These calculated values have been blurred a little, so none is exact.

In the case of the junction between ZnSe and HgMgS (Hg fraction 0.0625), coherently strained to (001)-oriented GaAs, the electron barrier from the first layer into the second layer from approximate HSE06 + SOC is about 0.15 eV.
Note that the approximate HSE06 E_bind (neutral defects, positive means attraction) for O on N's site next to Sn on Ga's site in wurtzite GaN (P63mc) is 1.47 eV.
For a defect pair of a Ca substitutional on Hf and a Si substitutional on Hf in monoclinic hafnium dioxide (No. 14) (remark: the host may rearrange around Ca_Hf–Si_Hf(+1); a lower state of Ca_Hf–Si_Hf(+1) may be missing; the host may rearrange around Ca_Hf–Si_Hf(0)), the approximate r²SCAN E(+/0) - E_VBM is about -0.14 eV.
For diffusion of Ga-site Ti via Ga vacancies in gallium monoarsenide (doubly negative), the 3D migration barrier expected from approximate HSE06 is about 2.29 eV.
For La (111) in contact with B-terminated aluminium diboride-type ZrB2 (0001), the interface separation energy at the approximate r2SCAN+rVV10 level of theory is about 4.63 J/m2.
Note that the approximate r²SCAN E_mig along [0 0 1] for Cl interstitial migration in rutile tin(IV) oxide (No. 136, singly positive) is about 0.7 eV.
Q: What is the approximate r²SCAN GB segregation energy E_seg per defect for the Ru(10-12) GB with O_i at site 1 and O_Ru at the large-volume site? A: about -1.17 eV.
In approximate r2SCAN+rVV10 with HSE06 band edges, the hole barrier from the bottom layer into the top layer associated with the 2D heterostructure CdCl2/In2Se3-tet (remark: this method failed a lab check: barrier for holes) is about 3.09 eV.
The approximate r²SCAN functional places the E(impurity at interface) − E(impurity in bulk Ge) for the Si0.5Ge0.5/Ge(001) heterojunction with an interfacial Ge or Si atom replaced by Ga (1.55×10¹⁴ per cm²) (remark: the alloy is an ordered stand-in) at 0.10 eV.
For Sb substituting for As at the Al0.25Ga0.75As/GaAs(001) heterointerface (1.56×10¹⁴ per cm²), the shift of the VBO and CBO (Al0.25Ga0.75As − GaAs) expected from approximate r²SCAN is -0.02 eV.
With the approximate r2SCAN+rVV10 with HSE06 band edges functional, the Schottky barrier Φ_p for tetragonal YB4 (100) on top of trigonal SrMg2Sb2 (0001) (remark: this method failed a lab check: a barrier's change between two metals on one substrate) works out to about 0.82 eV.
This section concerns the 2D heterostructure GeSe/WS2 (remark: this method failed a lab check: barrier for holes), whose hole barrier from the bottom layer into the top layer in approximate r2SCAN+rVV10 with HSE06 band edges is about -0.41 eV.
Property: Schottky barrier Φ_n; system: ZnO (0001) covered by VB2 (remark: this method failed its lab check); approximate r2SCAN with HSE06 band edges value: -0.37 eV.
